Approximate values from a learned model for possibly hypothetical materials (not simulated directly).

crystalline AuC on amorphous SiO2 was studied in ML-r²SCAN (remark: a learned potential made the glass; this method failed a lab check), where its eWF equals 4.45 eV.
Within ML-r²SCAN, V3Ta on amorphous Al2O3 (remark: a learned potential made the glass; this method failed a lab check) is found to have an eWF of 3.82 eV.